Machine-learning estimates.

ML-r²SCAN predicts that Sr$_7$Zr(BO$_3$)$_6$ (#148) has a static relative permittivity of 11.0. ML-r2SCAN+rVV10 predicts that cubic InTe(100) grown on cubic Fe$_3$Al(100) (remark: this method failed a lab check) has a work of separation (WoS) of 2.10 J/m^2. ML-r2SCAN+rVV10 with HSE06 band edges gives the cubic Ni(100)/tetragonal AgAlTe$_2$(110) interface, fit 2 (remark: this method failed a lab check) an n-type Schottky barrier height of 0.88 eV. ML-r2SCAN+rVV10 predicts that Co(0001) deposited on AlF$_3$(11$\bar{2}$0) (remark: this method failed a lab check) has an interfacial cleavage energy of 0.30 J/m^2. ML-r2SCANh predicts that Ti3VGa4O13 (Pnma) has a static relative permittivity of 18.4. ML-r2SCAN+rVV10 with HSE06 band edges gives the Re(10$\bar{1}$0)–ML GaTe interface (remark: this method failed a lab check) an n-type Schottky barrier height of 0.86 eV. ML-r2SCAN with hybrid band edges predicts that the a-Ti$_{0.6}$Sc$_{0.4}$O$_{1.8}$/GaN heterojunction (remark: a learned potential made the glass; this method failed a lab check) has a conduction band discontinuity (barrier for electrons) of 0.90 eV. ML-r2SCAN+rVV10 gives a (100)-oriented HfScCr$_3$C$_4$ surface (#87) a work function φ of 3.68 eV. ML-r²SCAN predicts that ThNF (P21/m) has a ΔE$_f$ of -3.07 eV/atom. ML-r²SCAN predicts that melt-quenched amorphous SiAlON (35.7 at.% Si, 1.1 at.% Al, 43.6 at.% O and 19.6 at.% N) (remark: a learned potential made the glass) has an E$_{form}$ of -2.23 eV/atom. ML-r2SCAN+rVV10 with HSE06 band edges gives the monoclinic Pt$_3$Si(10$\bar{1}$)/TiO$_2$(100) (P4$_2$/mnm) interface (remark: this method failed a lab check) an n-type Schottky barrier height of 0.54 eV. ML-r2SCAN+rVV10 gives Ni$_2$SiTe$_4$ (#156) a predicted band-gap energy of 0.00 eV. ML-HSE predicts that Zn on Ga's site in AgMg2GaTe4 (I-42m) (remark: further charges may be stable) has a (0/-) thermodynamic transition level above the valence band edge of 0.14 eV. ML-r2SCAN+rVV10 predicts that a (0001)-oriented KHoO$_2$ surface (#166) (remark: 4f levels left out) has an E$_{vac}$ − E$_{VBM}$ of 1.88 eV. an ML model of a dielectric-dependent hybrid + SOC gives the junction between CaSn$_{0.25}$Ti$_{0.75}$O$_3$ and BaTiS$_3$ on a (001) LSAT substrate (remark: this method failed a lab check) a conduction band step from CaSn$_{0.25}$Ti$_{0.75}$O$_3$ to BaTiS$_3$ of -0.84 eV. ML-r²SCAN predicts that SrRa$_2$SN$_4$ (#31) has a predicted band-gap energy of 1.07 eV.